Formula & Functional & Remark & Rigid work of separation [J/m²] \\
\hline
film of Al₃Pd on a-ZrO₂ & ML-r²SCAN & a learned potential made the glass & 2.01 \\
film of RhBa on a-HfSiO₄, with 7 interfacial O atoms per nm² & ML-r²SCAN & a learned potential made the glass & 1.99 \\
film of crystalline Nb₃W on a-HfO₂, with 2 interfacial O atoms per nm² & ML-r²SCAN & a learned potential made the glass & 3.21 \\
film of largely disordered La₃W on a-Al₂O₃, with 4.5 interfacial O atoms per nm² & ML-r²SCAN & a learned potential made the glass & 3.21 \\